Within ML-r2SCAN with spin–orbit coupling, C₆H₆YClO₂ (space group P2₁/c) is found to have a conduction spin splitting coefficient α of 0.0000 eV Å.

Within ML-r2SCAN+rVV10, Y₁₂Ag₃RuSe₃O₁₉ (space group P3̄m1) is found to have a Young's modulus of 109 GPa.

C7H5Br3O (space group P21/c) was studied in ML-r2SCAN+rVV10 shifted to the HSE06 gap, where its birefringence at long wavelengths equals 0.240.

Within ML-r2SCAN with HSE06 band edges, Mg on Hg's site in Mg2HgS3 (space group Cc) (in the growth that favours it most) (remark: further charges may be stable) is found to have a formation energy with Fermi level at valence band top (charge +2) of 0.39 eV.

Within ML-r²SCAN, BaY₆CuSiO₈F₁₀ (space group Ccc2) is found to have a vibrational free energy (200 K) of 46.5 meV/atom.

Within ML-r²SCAN, Li₃AgO₂ (space group Ibam) is found to have a hole Frohlich coupling of 1.68.

Within ML-r²SCAN, HfY2Cu (space group P-31m) is found to have a daylight through a 10 nm film of 27.4 %.

Ti(AsO₄)F (space group C2/c) was studied in ML-r²SCAN, where its electron polaron mass equals 6.5 m_e.